Machine-learning estimates, not calculations

At the ML-estimated r2SCAN+rVV10 level, Cmcm ZrSi(001) on Pbcn W2C(010) shows a W_sep of 4.34 J/m².

At the ML-estimated r2SCAN+rVV10 level, cubic Mo (110)/monoclinic Ni3Sn4 (001) shows a W_sep of 3.56 J/m².

At the ML-estimated r2SCAN+rVV10 level, I-42d CdSiAs2(101) on I-42m Cu2CdGeTe4(001) shows a W_sep of 0.57 J/m².

According to ML-estimated r2SCAN+rVV10, cubic TmTl (100)/orthorhombic K2SO4 (001) (remark: this method failed a lab check: work of separation) has a W_sep of 0.71 J/m².

At the ML-estimated r2SCAN+rVV10 level, cubic CdS (111)A/hexagonal WS2 (0001) shows a W_sep of 0.33 J/m².

At the ML-estimated r2SCAN+rVV10 level, orthorhombic Ru4Si3 (001)/tetragonal ZnGeP2 (110) (remark: this method failed a lab check: work of separation) shows a W_sep of 2.55 J/m².

According to ML-estimated r2SCAN+rVV10, hexagonal Co (0001)/cubic Rb2Te (111) (remark: this method failed a lab check: work of separation) has a W_sep of 0.37 J/m².

At the ML-estimated r2SCAN+rVV10 level, Sr (001) bonded to W-terminated WC (0001) (tungsten carbide structure) (remark: this method has passed no lab check, and failed one on pairs that react) shows a W_sep of 1.83 J/m².